Estimates from a network trained on simulations for materials that may not exist (not calculations).

Task: estimate the ML-r2SCAN + spin-orbit coupling result for sodium strontium yttrium chloride (NaSrYCl6) (space group P-31c, No. 163).
Answer: conduction spin splitting coefficient α 0.0000 eV Å

Q: What does ML-r2SCAN + spin-orbit coupling give for B2Cd6O12W (space group Cmcm, No. 63)?
A: The conduction spin splitting coefficient α is 0.0000 eV Å.

Task: estimate the ML-r2SCAN + spin-orbit coupling result for TaFeWAl (space group F-43m).
Answer: conduction spin splitting coefficient α 0.1044 eV Å

Task: estimate the ML-r2SCAN + spin-orbit coupling result for C15H10N2O (space group P-1, No. 2).
Answer: conduction spin splitting coefficient α 0.0000 eV Å

Task: estimate the ML-r2SCAN + spin-orbit coupling result for SrBr2 (space group Pnnm).
Answer: conduction spin splitting coefficient α 0.0000 eV Å

Task: estimate the ML-r2SCAN + spin-orbit coupling result for stannite Ag2CdS4Sn.
Answer: conduction spin splitting coefficient α 0.1068 eV Å

Task: estimate the ML-r2SCAN + spin-orbit coupling result for Na4O5Te (space group I4/m, No. 87).
Answer: conduction spin splitting coefficient α 0.0000 eV Å

Q: What does ML-r2SCAN + spin-orbit coupling give for thallium cesium bromide (Tl2Cs3Br5) (space group C2/m, No. 12)?
A: The conduction spin splitting coefficient α is 0.0000 eV Å.

Q: What does ML-r2SCAN + spin-orbit coupling give for potassium palladium hydride (K3PdH5) (space group P4/mbm, No. 127)?
A: The conduction spin splitting coefficient α is 0.0000 eV Å.

Task: estimate the ML-r2SCAN + spin-orbit coupling result for francium lithium indium iodide (FrLiIn2I8) (space group R-3, No. 148).
Answer: conduction spin splitting coefficient α 0.0000 eV Å

Q: What does ML-r2SCAN + spin-orbit coupling give for barium zirconium selenide (Ba2ZrSe4) (space group I4/mmm, No. 139)?
A: The conduction spin splitting coefficient α is 0.0000 eV Å.

Task: estimate the ML-r2SCAN + spin-orbit coupling result for Na2CdTeO (space group P3m1).
Answer: conduction spin splitting coefficient α 0.2816 eV Å